Estimates from a network trained on simulations

Q: What does ML-DFT (r2SCAN) give for a-Zn-Ga-O (cation ratio Zn:Ga = 56:44) (remark: a learned potential made the glass)?
A: The static dielectric constant is 12.0.

Q: What does ML-r2SCAN+U give for a neutral missing fluorine atom in lanthanum chromium fluoride (LaCrF6) in R-3m (F-rich)?
A: The formation energy is 5.54 eV.

Task: estimate the ML-r2SCAN with HSE06's shift result for amorphous aluminum-silicon-selenium-sulfur (65 at.% Al, 14 at.% Si, 7 at.% Se and 14 at.% S) (remark: a learned potential made the glass; this method failed a lab check).
Answer: predicted Tauc gap 1.81 eV

Q: What does ML-r2SCAN+rVV10 give for Cu6Ag2Sn4Bi2P in Pm?
A: The predicted band gap is 0.00 eV.

Task: estimate the ML-r2SCAN+rVV10 with HSE06 band edges result for 1L-MoSSe (S side down) contacted by Td-WTe2 (remark: this method failed a lab check).
Answer: electron barrier 0.33 eV

Q: What does ML-DFT (r2SCAN) give for RaTi(SbO4)2 in C2/m?
A: The static dielectric constant is 16.8.

Q: What does ML-hybrid DFT (HSE06) give for barium silver fluoride (BaAgF6) in P-1?
A: The predicted band gap is 2.12 eV.

Q: What does ML-HSE06 with spin–orbit coupling give for Si0.75Ge0.25/Hg0.5Mg0.5S0.875Te0.125 on Ge(110) (remark: this method failed a lab check)?
A: The hole barrier from the first layer into the second is 0.92 eV.

Q: What does ML-DFT (r2SCAN) give for lithium magnesium boride (Li3Mg2B) in I4/mmm?
A: The plasma frequency is 5.17 eV.

Q: What does ML-DFT (r2SCAN) give for sodium yttrium magnesium selenide (NaYMg6Se8) in R3m?
A: The mean lattice thermal conductivity with one isotope of each element at 300 K by the Boltzmann equation in r2SCAN is 7.9 W/(m K).

Task: estimate the ML-r2SCAN+rVV10 with HSE06 band edges result for the D03 LaMg3(100)/rhombohedral TlBiS2(10-14) interface (remark: this method failed a lab check).
Answer: electron barrier -0.38 eV

Q: What does ML-r2SCAN+rVV10 give for sodium iridium uranium selenide (Na2Ir2USe6) in C2/m?
A: The electron effective mass is 2.40 electron masses.

Q: What does ML-r2SCAN+rVV10 give for a (100)-oriented KAg2AlSi4O10F2 surface in C2?
A: The ionization energy is 5.67 eV.

Task: estimate the ML-DFT (r2SCAN) result for CaPdCu intermetallic in Pnma.
Answer: bulk modulus 77 GPa

Q: What does ML-DFT (r2SCAN) give for YMoAs2 in Pmc21?
A: The predicted band gap is 0.00 eV.

Q: What does an ML model of a dielectric-dependent hybrid with spin–orbit coupling give for NaTa0.5Nb0.5O3/KTa0.5Sb0.5O3 on NdGaO3(001) (remark: this method failed a lab check)?
A: The hole barrier from the first layer into the second is 0.42 eV.

Task: estimate the ML-DFT (r2SCAN) result for Ag2HfBr6 in P-62m.
Answer: bulk modulus 17.7 GPa

Q: What does ML-r2SCAN+rVV10 give for HgBe3Te4 in P-43m?
A: The shear modulus is 31.3 GPa.

Q: What does ML-r2SCAN+U+rVV10 give for MgCr2O7 in Cmcm?
A: The shear modulus is 21.3 GPa.

Q: What does ML-DFT (r2SCAN) give for CaMgSn in R-3m?
A: The phonon-limited resistivity at 300 K is 61 μΩ cm.

Task: estimate the ML-HSE06, on the structure from r2SCAN+U result for neodymium vanadium oxide (Nd4V2O9) in P-3c1.
Answer: electronic permittivity 4.37

Q: What does ML-DFT (r2SCAN) give for terbium zinc germanide (Tb2ZnGe2) in P4/mbm?
A: The phonon-limited resistivity at 300 K is 45.8 μΩ cm.

Q: What does ML-DFT (r2SCAN) give for Ta3ThBi4 intermetallic in P-6m2?
A: The phonon-limited resistivity at 300 K is 62 μΩ cm.

Q: What does ML-r2SCAN+rVV10 give for amorphous Hf47Al30La23 oxide (remark: a learned potential made the glass)?
A: The formation energy is -3.62 eV/atom.